However they are worded, all statements below give machine-learned estimates of the named method's results, not calculations or measurements. Some random noise has been added.

The table lists the ML-predicted r2SCAN meta-GGA work of separation for the Nb (110)/orthorhombic perovskite-structured LaScO3 (010) interface with a sheet density of 6.1e14 C atoms per cm² (remark: not checked against measurements) as about 1.71 J m-2.
Method: ML-predicted r2SCAN meta-GGA; property: separation energy per unit area (after relaxation, impurity kept on the side that minimizes the energy); structure: Rh (111) bonded to rutile-structured MgF2 (101) with an amount of B equivalent to 2/3 ML in between (remark: not checked against measurements); value: 0.0 J m-2.
With the ML-predicted r2SCAN meta-GGA functional, the relaxed work of separation (impurity left on the energetically preferred surface) for the Tl (0001)/rock salt-structured TaC (001) stack with 5.0 atoms of Cl per square nanometre between the layers (remark: not checked against measurements) works out to 0.5 J m-2.
Estimated relaxed work of separation (cost per unit area of detaching the film, with the impurity on the more favourable face) for the interface between In (101) and ζ-Fe2N-structured Mo2C (111) containing a sheet density of 8.2e14 P atoms per cm² (remark: this method has passed no lab check, and failed one on pairs that react) (ML-predicted r2SCAN+rVV10): 1.11 J m-2.
For the Ir (001)-on-Ga2O3 (100) (β-gallia type) interface carrying 4.3 Cl atoms per square nanometre (remark: not checked against measurements), the interfacial work of separation (both surfaces relaxed, impurity retained by the one that binds it more strongly) at the ML-predicted r2SCAN meta-GGA level of theory is 0.1 J m-2.
The work of separation after relaxation obtained with ML-predicted r2SCAN+rVV10 for CuAu (101) on SiC (10-10) (4H type) with 1/3 ML of P trapped beneath the film (remark: this method failed its lab check) is 1.4 J m-2.
In ML-predicted r2SCAN+rVV10, the work of separation associated with wurtzite-structured ZnO (10-10) coated with In (101), with an amount of S equivalent to 1.17 ML at the boundary (remark: this method failed a lab check: a work of adhesion's change between two substrates) is 0.8 J m-2.
Method: ML-predicted r2SCAN+rVV10; property: interfacial work of separation (both surfaces relaxed, impurity retained by the one that binds it more strongly); structure: an interface holding 1.4e15 C atoms per square centimetre between Cu (111) and scheelite-structured HfGeO4 (001) (remark: this method failed a lab check: a work of adhesion's change between two substrates); value: 0.4 J m-2.
System: Mo (110) on rock salt-structured CaO (110) with F impurities at 1.2e15 cm⁻² where the two meet (remark: this method failed a lab check: a work of adhesion's change between two substrates); functional: ML-predicted r2SCAN+rVV10; work of separation (relaxed, with the impurity staying on whichever surface gives the lower energy): 1.9 J m-2.
The ML-predicted r2SCAN+rVV10 relaxed separation work (lower of the values for leaving the impurity on the film or on the substrate) for a layer of Pt (001) on a substrate of Hf-terminated orthorhombic perovskite-structured SrHfO3 (010) with O at a coverage of 3/4 ML sandwiched between them (remark: this method failed a lab check: a work of adhesion's change between two substrates) is 1.2 J m-2.
Result for Rh (001) on orthorhombic perovskite-structured CaTiO3 (100) with an amount of Mg equivalent to 0.92 ML trapped beneath the film (remark: not checked against measurements), ML-predicted r2SCAN meta-GGA level, relaxed work of separation: about 1.06 J m-2.
